At the ML-r2SCAN+rVV10 level, the Ga–Se exchange defect in gallium selenide (Ga2Se5) [No. 87] (charge: 0) shows a formation energy of a close antisite pair of 2.87 eV.
According to ML-DFT-r2SCAN, the Ca–Ta exchange defect in calcium tantalum oxide (Ca2Ta2O7) [No. 63] (charge: 0) has a formation energy of a close antisite pair of 2.69 eV.
According to ML-DFT-r2SCAN, the W–La exchange defect in lanthanum tungsten oxide (La6WO12) [No. 148] (charge: 0) has a formation energy of a close antisite pair of 2.85 eV.
At the ML-DFT-r2SCAN level, the Ir–Ru exchange defect in ruthenium iridium oxide (RuIrO4) [No. 65] (charge: 0) shows a formation energy of a close antisite pair of 0.05 eV.
According to ML-DFT-r2SCAN, the Pd–Ca exchange defect in Ca3NiPd intermetallic [No. 11] (charge: 0) has a formation energy of a close antisite pair of 2.16 eV.
At the ML-DFT-r2SCAN level, Ba and O on each other's sites in Ba2WO3F4 [Cc] (charge: 0) shows a formation energy of a close antisite pair of 7.13 eV.
According to ML-r2SCAN+rVV10, the Se–Sn exchange defect in Sn2GeSe2S [No. 62] (charge: 0) has a formation energy of a close antisite pair of 2.72 eV.
At the ML-DFT-r2SCAN level, the Ca–Zn exchange defect in calcium zinc oxide (Ca2ZnO3) [No. 164] (charge: 0) shows a formation energy of a close antisite pair of 0.04 eV.